Values estimated by a neural network for possibly hypothetical materials (not first-principles results)

Formula, Symmetry, Case, Method, Remark, Result
Al₀.₅Ga₀.₅As/In₀.₄₃₇₅Al₀.₄₃₇₅Ga₀.₁₂₅As heterostructure grown on InP(001), -, -, ML-HSE06 + SOC, this method failed a lab check, conduction band offset Ec(In₀.₄₃₇₅Al₀.₄₃₇₅Ga₀.₁₂₅As) − Ec(Al₀.₅Ga₀.₅As) -0.27 eV
orthorhombic Mg₁₁Cr₄, C222₁, "pair of Mg_Cr and Cr_Mg antisite defects, charge: 0", ML-r²SCAN, -, formation energy of a close antisite pair 0.29 eV
Al4SnAs2Se, I-42m, (211) surface, ML-r2SCAN+rVV10, -, ionization potential (IP) 5.13 eV
orthorhombic PtPd₃Ir₂Na₁₅O₆, Pmc2₁, -, ML-r2SCAN+rVV10, -, predicted electronic band gap 0.00 eV
Sr₄P₂O(001)/LaSF(001), -, -, ML-r2SCAN+rVV10 with HSE06 band edges, -, valence band offset Ev(Sr₄P₂O) − Ev(LaSF) 1.96 eV
Pm-3m Ni3Ge(110) on Pnma BeAl2O4(100), -, -, ML-r2SCAN+rVV10 with HSE06 band edges, this method failed a lab check, electron Schottky barrier 4.84 eV
amorphous Ta67Y33 oxynitride with 36% N, -, -, ML-HSE, a learned potential made the glass, predicted band gap including tail states 3.47 eV
tetragonal Ca₂Hf₂GaSbH₄Pd₃, I4̄2d, -, ML-r²SCAN, -, effective mass of electrons 0.79 m0
melt-quenched amorphous Se₇₉Ge₁₄Sb₇, -, -, ML-r2SCAN+rVV10, a learned potential made the glass, formation energy E_f -0.08 eV per atom
melt-quenched amorphous Ga₂O₃-ZnO-SnO₂ (molar ratio 80.2:14.4:5.4), -, -, ML-r2SCAN+rVV10, a learned potential made the glass, mass density 5.32 g cm⁻³
melt-quenched amorphous Ti₆₀C₂₁B₁₉ (2.314 g/cm3), -, -, ML-r2SCAN+rVV10, a learned potential made the glass, formation energy E_f -0.34 eV per atom
orthorhombic Zn₂AuYGe, Imm2, -, ML-r²SCAN, -, plasma energy 5.31 eV